Output of a DFT surrogate for possibly hypothetical materials (not simulated directly):

Formula, Space group, Functional, Predicted energy gap [eV]
Li₃CCl₂O₃F₇, No. 12, ML-HSE06, 5.21
Rb4TlPb2UF12, R-3, ML-HSE06, 2.92
Sn₈Sb₂AuSe₄S, No. 10, ML-HSE06, 0.00
TlAc3O6, Ia-3, ML-GW (G0W0 from HSE06), 2.70
Ga₈Zn₂As₇PS₂, No. 2, ML-HSE06, 1.58
Sn₂Ti₉Si₂C₆, No. 164, ML-HSE06, 0.00
Sr₅As₂OS, No. 123, ML-HSE06, 1.78
osmium diselenide, No. 58, ML-HSE06, 1.21
RuMnSrKO₆, No. 216, ML-HSE06, 1.02
InGe3N3, Pm, ML-HSE06, 0.04
ordered Mg₀.₅Hg₀.₅Ga₂S₄, No. 81, ML-HSE06, 3.09
Zn₅TeO₄, No. 119, an ML model of an optimally tuned hybrid with spin-orbit coupling, 1.45
Y5CoSe4, I4/m, ML-HSE06, 0.00
C₁₄H₁₂CuN₄O₄, No. 14, ML-HSE06, 3.70
BONH2, P21/c, ML-GW (G0W0 from r²SCAN), 8.34
TiAg₂SrF₈, No. 10, ML-evGW0, 5.33
Hg₃Cd₃Br₅, No. 12, ML-HSE06, 0.14
Ca₂S₂O₇, No. 2, ML-HSE06, 6.41
Na4VIn2GaPb8, P21, ML-HSE06, 0.00
ordered Sr₁.₅Ca₁.₅Tl₂O₆, No. 12, ML-HSE06, 2.03
NaU(VO₄)₂·H₂O, No. 154, ML-HSE06, 3.69
In₇CrMg₈F₄₀, No. 5, ML-HSE06, 4.96
WCdMg₂O₆, No. 146, ML-HSE06, 4.45
CaCo2PN, Cmcm, ML-HSE06, 0.00